Properties predicted by machine learning for real and hypothetical materials.

According to ML-r2SCAN meta-GGA, tetragonal InHfTaO6 (No. 102) has a conduction-band effective mass of 1.23 m0.
At the ML-r2SCAN+U and HSE06 level, monoclinic BaMgTiF7 (No. 14) shows an ε(0) of 9.1.
At the ML-r2SCAN meta-GGA level, the rhombohedral Mg2ScTaO6(11-26) surface (No. 146) shows a surface formation energy of 1.65 J m⁻².
At the ML-HSE06 hybrid DFT level, Zn2In2O5 (Cm) shows an estimated band gap of 2.23 eV.
At the ML-HSE06 hybrid DFT level, Si at the Al position in tetragonal Cu2InAlTe4 (No. 121) (remark: further charges may be stable) shows a (+/0) level relative to the valence band maximum of 1.10 eV.
According to ML-r2SCAN+rVV10 with HSE06 band edges, a bcc Na (110)/orthorhombic CsCuO (110) Schottky contact (remark: this method failed a lab check) has an n-type Schottky barrier height of 0.46 eV.
At the ML-r2SCAN+U level, monoclinic Cs2WCl4F2 (No. 12) shows a valence-band hole effective mass of 15.2 m0.
According to ML-HSE06 with spin-orbit coupling where it matters, averaged at 300 K, over all directions, monoclinic Ag2In2S3Se (No. 5) has an average effective mass of holes with the HSE06 hybrid functional of 0.74 m0.
At the ML-r2SCAN+rVV10 with HSE06 band edges level, P63/mmc Ti(0001) on Cmcm BaZnOS(010) (remark: this method failed a lab check) shows an n-type Schottky barrier height of 0.49 eV.
According to an ML model of a learned potential, amorphous S34Mg33Al28Ti5 oxynitride with 28% N has a dens. of 3.09 g/cm^3.
According to ML-r2SCAN meta-GGA, tetragonal Ba2Zn3Sb2Se2 (No. 139) has a Drude plasma frequency of 1.13 eV.
According to ML-r2SCAN with HSE06 band edges, Au on Zn's site in BaZnP2O7 (P-1) (remark: further charges may be stable) has a (0/−) level relative to the valence band maximum of 3.28 eV.